compound	functional	remark	barrier height for holes going from InAs0.6875Sb0.3125 to In0.8125Ga0.1875P [eV]
InAs0.6875Sb0.3125/In0.8125Ga0.1875P on In0.8125Ga0.1875As(110)	ML-HSE06 with spin–orbit coupling	this method failed a lab check	0.8